Output of a DFT surrogate for known or invented materials (not simulated directly):

ZrS2 (Fd-3m, No. 227), (1 0 0) surface by ML-RPBE -> adsorption energy of atomic hydrogen at the GGA-RPBE level 0.17 eV
La2Be2Cd9O11 (P4/mbm, No. 127), (2 0 1) surface by an ML model of the study of adsorption in HSE06 (starting from r²SCAN's structures) -> E_ads of NH3 (HSE06) -0.94 eV
amorphous Se0.66Te0.12Ge0.11S0.06Si0.05 by ML-r²SCAN+D3 (remark: a learned potential made the glass) -> energy of formation (E_form) -0.08 eV/atom
Hf2ZrGa4Si4 (Immm) by ML-r2SCAN -> plasma frequency ωp 4.59 eV
H41C23N7O7 (P2_1, No. 4), evaluated at temperature T = 300 K by ML-r2SCAN -> lattice contribution to thermal conductivity in the isotopically pure limit 1.12 W/m-K
PbMg4(SeO3)4Cl2 (C2/c, No. 15) by ML-r2SCAN -> electron effective mass m* 2.39 m0
orthorhombic CuSbS2(001) on β-SiB3(010) by ML-r²SCAN+rVV10 (remark: this method failed a lab check) -> work of separation 1.84 J m-2
CaCo2Sn2O7 (C2/m) by ML-r²SCAN+U -> mh* 5.4 m0